These calculated values have been blurred a little, so none is exact

When P_int^+5 in bixbyite Sc2O3 is calculated with approximate r2SCAN (remark: r2SCAN's barrier changed by -0.66 eV from the smaller supercell to the larger, so it may not be converged in the cell's size), the rate-limiting migration barrier (in all three dimensions) is 2.5 eV.